Estimated by a model fitted to DFT

ML-predicted r2SCAN+rVV10 gives the cubic PdAs2(100)/cubic GaSb(110) interface (remark: this method failed a lab check: work of separation) a work of interfacial separation of 1 J/m2. ML-predicted r2SCAN+rVV10 predicts that the tetragonal NdSF(001)/rhombohedral MoS2(0001) interface has a work of interfacial separation of 0.3 J/m2. ML-predicted r2SCAN+rVV10 predicts that the monoclinic Te2O5(001)/hexagonal GaN(10-10) interface has a work of interfacial separation of 1.3 J/m2. ML-predicted r2SCAN+rVV10 gives the orthorhombic TaB(001)/tetragonal CuAl2(110) interface a work of interfacial separation of 4.2 J/m2. ML-predicted r2SCAN+rVV10 predicts that Fm-3m ScS(100) on I4/m Ti5Te4(110) has a work of interfacial separation of 0.8 J/m2. ML-predicted r2SCAN+rVV10 gives the rhombohedral AlF3(11-20)/trigonal Ba3MgNb2O9(11-20) interface a work of interfacial separation of 1.9 J/m2. ML-predicted r2SCAN+rVV10 predicts that the tetragonal Ti4O5(100)/rhombohedral Bi(01-15) interface has a work of interfacial separation of 1.1 J/m2. ML-predicted r2SCAN+rVV10 predicts that P3121 IrGe4(10-11) on Pm-3m YbIn(110) has a work of interfacial separation of 1.9 J/m2. ML-predicted r2SCAN+rVV10 predicts that the cubic MgO(100)/cubic CsPbBr3(100) interface has a work of interfacial separation of 0.4 J/m2. ML-predicted r2SCAN+rVV10 predicts that the tetragonal Ta4N5(100)/cubic NaBr(110) interface (remark: this method failed a lab check: work of separation) has a work of interfacial separation of 0.7 J/m2. ML-predicted r2SCAN+rVV10 predicts that P63/mmc Re(0001) on I41md NbP(001) has a work of interfacial separation of 4.8 J/m2. ML-predicted r2SCAN+rVV10 predicts that the hexagonal Ta2GaC(0001)/cubic Nb3Te(110) interface has a work of interfacial separation of 4.7 J/m2. ML-predicted r2SCAN+rVV10 predicts that Fm-3m Ca(100) on P63/mmc MoS2(0001) (remark: this method failed a lab check: work of separation) has a work of interfacial separation of 1.4 J/m2. ML-predicted r2SCAN+rVV10 predicts that the orthorhombic CaTiO3(010)/trigonal Mg3Sb2(0001) interface has a work of interfacial separation of 1.4 J/m2. ML-predicted r2SCAN+rVV10 predicts that the tetragonal W5Si3(110)/cubic InP(110) interface (remark: this method failed a lab check: work of separation) has a work of interfacial separation of 2.6 J/m2. ML-predicted r2SCAN+rVV10 gives the hexagonal PtSn(10-10)/orthorhombic HfGe2(010) interface a work of interfacial separation of 1.9 J/m2. ML-predicted r2SCAN+rVV10 gives Pnma SrNbO3(100) on C2/m Pt3Si(10-1) a work of interfacial separation of 3.2 J/m2. ML-predicted r2SCAN+rVV10 gives P63/mmc CuS(0001) on P63/mmc AlTi4N3(0001) a work of interfacial separation of 4.9 J/m2. ML-predicted r2SCAN+rVV10 gives the cubic Cu(100)/tetragonal ZnGa2Se4(100) interface (remark: this method failed a lab check: work of separation) a work of interfacial separation of 1 J/m2.